Estimates for ideal, clean interfaces

Calculations on I4/mmm TiH2(101) on Fd-3m LiZn(100) with ML-r2SCAN+rVV10 yield a work of separation of 1.38 J/m².
With ML-r2SCAN+rVV10, we obtain for YPd3(111) (Pm-3m)/Cu(100) (Fm-3m) a work of separation of 3.29 J/m².
Calculations on Ti5Si4(101) (P41212)/NaH(100) (Fm-3m) with ML-r2SCAN+rVV10 (remark: this method failed a lab check: work of separation) yield a work of separation of 0.88 J/m².
With ML-r2SCAN+rVV10, we obtain for Fm-3m ZrC(100) on P41212 TeO2(101) (remark: this method failed a lab check: work of separation) a work of separation of 1.45 J/m².
With ML-r2SCAN+rVV10, we obtain for WSi2(110) (I4/mmm)/TiSi2(021) (Cmcm) a work of separation of 2.84 J/m².
Calculations on Cmc21 ZrGeTe4(010) on R-3m RbSmS2(0001) with ML-r2SCAN+rVV10 yield a work of separation of 0.31 J/m².
Calculations on Sr(001) bonded to OsO2(110) with ML-r2SCAN+rVV10 (remark: this method has passed no lab check, and failed one on pairs that react) yield a work of separation of 2.82 J/m².
With ML-r2SCAN+rVV10, we obtain for C(100) (Fd-3m)/Ba2MgWO6(100) (Fm-3m) a work of separation of 2.48 J/m².